1. Ti-In compound Ti3In in No. 139, (112) slab: ML-LDA work function Φ 4.47 eV
2. RhNiP in P4/nmm, (201) surface: ML-r²SCAN work function Φ 4.90 eV
3. Ba-Ga-Sn compound BaGa2Sn4 in No. 65, (010) slab: ML-r²SCAN work function Φ 3.84 eV
4. indium titanium nitride (InTi4N3) in No. 166, (01-12) slab: ML-PBEsol work function Φ 3.51 eV
5. Nb-Rh-Al compound NbRhAl in No. 62, (301) slab: ML-r²SCAN work function Φ 4.37 eV
6. Sr-La-In-Au compound SrLa3In6Au2 in No. 166, (0001) slab: ML-r²SCAN work function Φ 2.69 eV
7. lanthanum iron silicide (La4FeSi) in No. 2, (-111) slab: ML-r²SCAN work function Φ 2.73 eV
8. NdSiB6 in P6/mmm, (0001) surface: ML-r2SCAN+rVV10 work function Φ 4.20 eV
9. Ba-Mg-Os compound BaMg5Os2 in No. 71, (011) slab: ML-r²SCAN work function Φ 2.54 eV
10. ordered FeAs0.25P0.75(001) in No. 6: ML-r²SCAN work function Φ 4.94 eV
11. B2Bi2LuNaPt6(11-20) in No. 191: ML-r²SCAN work function Φ 4.31 eV
12. Sr6RhIr in C2/m, (311) surface: ML-r²SCAN work function Φ 2.58 eV